Learned estimates of DFT results for real and hypothetical materials

## TiAu₂ [P3̄m1]
ML-r²SCAN+rVV10 results
remark: without LO-TO splitting
highest zone-center phonon frequency: 213 cm-1

## MgTa₇V₂CN₇ [Cmmm]
ML-DFT (r2SCAN) results
predicted band gap: 0.00 eV

## PbMnO₃ [R3̄]
ML-r²SCAN+rVV10 results
bulk modulus: 65 GPa

## TiC [Fm3̄m]
ML-DFT-PBEsol results
phonon-limited resistivity at 300 K: 10.9 μΩ cm

## K₃La₃US₈ [R3̄m]
ML-hybrid DFT (HSE06) results
predicted band gap: 2.53 eV

## Mg (0001)–lithiophosphate-type Li₃PO₄ (110) interface
ML-r²SCAN+rVV10 results
remark: this method failed a lab check
work of separation: 0.29 J/m²

## KMnI₃ [Pnma]
ML-r²SCAN+U+rVV10 results
mean electron effective mass: 2.20 m_e

## LaSe on 4H-SiC(0001)
ML-r²SCAN with HSE06 band edges results
remark: this method failed a lab check
electron barrier: 0.93 eV

## Ga–Ge–Si–Se glass (13 at.% Ga, 9 at.% Ge, 30 at.% Si and 48 at.% Se)
ML-hybrid DFT (HSE06) results
remark: a learned potential made the glass
predicted gap without tail states: 2.17 eV

## TlRb₃Nb₂SbAsO₁₂ [C2/m]
ML-DFT (r2SCAN) results
bulk modulus: 91 GPa

## a-Ge₀.₈Nb₀.₂O₂.₁ on a Si substrate
ML-r²SCAN with hybrid band edges results
remark: a learned potential made the glass; this method failed a lab check
electron barrier: 0.85 eV

## Y₂Mn₃Ge₅ [Ibam]
ML-DFT (r2SCAN) results
shear modulus: 46.3 GPa